Learned estimates of DFT results for materials that may not exist:

We ran ML-r2SCAN+rVV10 on the ZrSiS–ML PtS₂ interface and found that its unrelaxed work of separation is 0.28 J/m².